# Machine-learning estimates for possibly hypothetical materials (not calculations)

1. ordered Mg0.5Hg0.5Te(010) (space group Pmn21): ML-r2SCAN+rVV10 IP 5.65 eV
2. NbAgB3(131) (space group Cmcm): an ML model of the study of adsorption in HSE06+D4 (starting from r2SCAN's structures) E_ads(H) from HSE06+D4 -0.73 eV
3. Al2GeO4F2 (space group Pnma), N on O's site: ML-hybrid DFT (HSE06) (remark: further charges may be stable) trap level Et − Ev (0/-) 3.29 eV
4. Sr2AlSn2 (space group R32): ML-DFT (r2SCAN) predicted bandgap 0.00 eV
5. In2AsP with an a-Si0.7Hf0.3O2 overlayer: ML-r2SCAN with hybrid band edges (remark: a learned potential made the glass; this method failed a lab check) conduction-edge offset (Si0.7Hf0.3O2 minus In2AsP) 4.33 eV
6. ZrW2N4 (space group Pnnm): ML-r2SCAN+rVV10 formation enthalpy -1.13 eV/atom
7. Sn2SeAt2 (space group R-3m): ML-hybrid DFT (HSE06) predicted bandgap 0.78 eV
8. Ti3Te8 (space group R-3), (10-14) surface: ML-DFT (r2SCAN) ΔE_H2O* (r2SCAN) -0.53 eV